Calculated results with some random noise added

ZnO (zinc oxide), defect pair of gallium substituting for zinc and indium substituting for zinc by approximate HSE06 hybrid DFT => E_bind for Fermi level at the conduction band minimum (isolated defects minus complex) -0.31 eV
rutile germanium dioxide [P4₂/mnm], defect pair of fluorine substituting for oxygen and fluorine substituting for oxygen by approximate HSE06 hybrid DFT => E_bind for Fermi level at the valence band maximum (isolated defects minus complex) -0.4 eV
MoS2 [P63/mmc], Co migration by the interstitial mechanism, bulk 2H, charge +1, unpaired electrons: 2 by approximate HSE06 hybrid DFT => 2D migration barrier in the (0 0 1) plane 0.28 eV
ferroelectric orthorhombic hafnium oxide, defect pair of zirconium substituting for hafnium and a native oxygen interstitial by approximate HSE06 hybrid DFT => E_bind for Zr_Hf[0] + Oᵢ[0] -> (Zr_Hf–Oᵢ)[0] (isolated defects minus complex) 0.39 eV
tetragonal TiO₂ (titanium dioxide) [P4₂/mnm], interstitial gallium diffusion, rutile, triply positive by approximate HSE06 hybrid DFT => barrier to migration in the [0 0 1] direction 0.4 eV
cubic Sc2O3 [Ia-3], N on O's site next to Zr on Sc's site by approximate HSE06 hybrid DFT (remark: N_O–Zr_Sc(+5) has rearranged away from the named sites; N_O–Zr_Sc(+5) may not be converged) => E_bind for N_O[+4] + Zr_Sc[+1] -> (N_O–Zr_Sc)[+5] (isolated defects minus complex) -1.14 eV
beta-Si3N4 [P63/m], B on Si's site next to Hf on Si's site by approximate HSE06 hybrid DFT (remark: some electrons of B_Si–Hf_Si(-2) may be the host's own; some electrons of B_Si–Hf_Si(-3) may be the host's own) => triple acceptor level (−3/−2) above Ev 5.78 eV
ZrO2 [P21/c], Ga migration by the interstitial mechanism, monoclinic, charge +1 by approximate r2SCAN meta-GGA => barrier to migration in the [1 0 1] direction 2.69 eV